Estimates from a network trained on simulations (not simulated directly)

Q: What does ML-r2SCAN+rVV10 give for In₂O₃–SnO₂–ZnO–SiO₂ glass (55 mol% In₂O₃, 26.4 mol% SnO₂, 9.3 mol% ZnO, 9.3 mol% SiO₂) (remark: a learned potential made the glass)?
A: The Young's modulus is 108 GPa.

Task: estimate the ML-r2SCAN+rVV10 result for Ni(001) on CaCO3(10−14) (calcite structure) (remark: this method failed a lab check).
Answer: work of separation 0.9 J/m²